At the ML-r2SCAN+rVV10 level, non-crystalline Al₂O₃-GeO₂-La₂O₃ (molar ratio 39.8:49.6:10.5) (remark: a learned potential made the glass) shows a Young's modulus of elasticity of 105 GPa.
At the ML-r2SCAN level, La₂ZnSiO₆ (space group P1̄, No. 2) shows a mh* of 2.11 m_0.
According to ML-r2SCAN+rVV10, ZnSi2SnSe2F20 (space group P63) has a mh* of 19.1 m_0.
At the ML-r2SCAN level, a (310)-oriented W₃Si₂ surface (space group P4/mbm, No. 127) shows an electron work function of 4.56 eV.
At the ML-r2SCAN+rVV10 with HSE06 band edges level, Pm-3m Ti3AlN(110) on P42/nmc ZrO2(100) (remark: this method failed a lab check) shows an n-type Schottky barrier height of 1.09 eV.
According to ML-r2SCAN with HSE06 band edges, fluorine at the oxygen position (F(O)) in KLi₅RhPb₂O₉ (space group C2/m, No. 12) (remark: further charges may be stable) has a (1+/0) thermodynamic transition level above the valence band edge of 1.46 eV.
At the ML-r2SCAN level, Zr2Zn3Si3Mo2N8 (space group Pbca) shows an estimated band gap Eg of 0.18 eV.
According to ML-r2SCAN+rVV10, BL MnAsS₄ (remark: this method failed a lab check) has a work of separation of 0.296 J/m^2.
At the ML-r2SCAN level, the (110) surface of Li2SiTe3 (space group Pnnm) shows a surface energy per unit area of 0.20 J/m^2.
At the ML-HSE06 level, Y₂Ag₃InS₆ (space group P6₃/mmc, No. 194) shows a high-frequency relative permittivity of 5.99.
At the ML-HSE06+SOC level, an In₀.₈₁₂₅Al₀.₁₂₅Ga₀.₀₆₂₅As/In₀.₀₆₂₅Al₀.₆₂₅Ga₀.₃₁₂₅As₀.₁₈₇₅Sb₀.₈₁₂₅ heterostructure, strained to GaSb (001) (remark: this method failed a lab check) shows a conduction band discontinuity ΔEc (positive if higher in In₀.₀₆₂₅Al₀.₆₂₅Ga₀.₃₁₂₅As₀.₁₈₇₅Sb₀.₈₁₂₅) of 1.16 eV.
At the ML-HSE06 level, carbon at the oxygen position (C(O)) in Li₄UO₅ (space group I4/m, No. 87) (remark: further charges may be stable) shows a (0/1-) thermodynamic transition level above the valence band edge of 2.79 eV.
According to ML-r2SCAN, a (010)-oriented Ta₁₅Fe₃Mo₂ surface (space group Cmce, No. 64) has an electron work function of 4.55 eV.
According to ML-r2SCAN, Mg₃SrRh₄ (space group R3̄m, No. 166) has a plasma frequency of 5.42 eV.
At the ML-r2SCAN with HSE06 band edges level, an Au₃Cu contact to 3C-SiC(110) (remark: this method failed a lab check) shows an n-type Schottky barrier height of 0.49 eV.
According to ML-HSE06, substitutional dysprosium on the indium site in InAl7N8 (space group Cm) (remark: further charges may be stable; 4f levels left out) has a (1+/0) thermodynamic transition level above the valence band edge of 0.32 eV.
According to ML-r2SCAN+D3, non-crystalline Te₅₇Si₂₆Se₁₃Ge₄ (remark: a learned potential made the glass) has an estimated energy gap excluding band tails of 1.35 eV.
At the ML-r2SCAN+U level, Ni₂FeIrO₈ (space group Cmmm, No. 65) shows a plasma frequency of 1.69 eV.
At the ML-r2SCAN level, Ti3VN4 (space group Cmmm) shows an enthalpy of formation of -1.78 eV per atom.
At the ML-r2SCAN+rVV10 level, BL Co₂BiSe₂ (remark: this method failed a lab check) shows a work of separation of 0.477 J/m^2.
According to ML-r2SCAN, Ta3B4 on Cd2SeTe(001) has a γ_int of 1.56 J/m^2.
At the ML-HSE06, on the structure from r2SCAN+U level, CaMnSiO₄ (space group Cmcm, No. 63) shows a high-frequency relative permittivity of 3.09.
According to ML-r2SCAN+rVV10, a neutral tin monovacancy (V(Sn)) in tin sesquiselenide (Sn₂Se₃) (space group R3̄, No. 148) (Sn-rich) has a defect formation enthalpy ΔHf of 1.05 eV.
At the ML model of a dielectric-dependent hybrid+SOC level, a β-Al₀.₂₅In₀.₂₅Ga₁.₅O₃/β-Al₁.₅In₀.₂₅Ga₀.₂₅O₃ heterostructure, strained to β-Al₀.₂₅Ga₁.₇₅O₃ (010) (remark: this method failed a lab check) shows a conduction band discontinuity ΔEc (positive if higher in β-Al₁.₅In₀.₂₅Ga₀.₂₅O₃) of 0.99 eV.
At the ML-r2SCAN level, non-crystalline Si₀.₅₃Y₀.₄₁Al₀.₀₆O₁.₀₇N₀.₄₆ (remark: a learned potential made the glass) shows an energy of formation of -2.70 eV per atom.
According to ML-r2SCAN, a MgLa contact to BP(001) has a γ_int of -0.66 J/m^2.
At the ML-r2SCAN level, BaSr₇SnGe₇I₈ (space group P3m1, No. 156) shows an enthalpy of formation of -1.31 eV per atom.
At the ML-r2SCAN+rVV10 level, non-crystalline Bi₂O₃-TiO₂-Nb₂O₅ (molar ratio 34.3:54:11.7) (remark: a learned potential made the glass) shows a formation energy E_f of -2.42 eV per atom.
At the ML-r2SCAN level, the (0001) surface of CsLaSe2 (space group R-3m) shows a valence band maximum below the vacuum level of 2.13 eV.
At the ML-r2SCAN level, Pr₇Sm₁₄Si₁₅Se₃ (space group Cmcm, No. 63) shows a compression modulus of 74 GPa.
At the ML-r2SCAN level, a (001)-oriented TiSnP surface (space group P4/nmm, No. 129) shows a surface energy per unit area of 0.68 J/m^2.
According to ML-r2SCAN+rVV10 with HSE06 band edges, TiN(001) on LiYF4(101) (scheelite structure) has an n-type Schottky barrier height of 2.59 eV.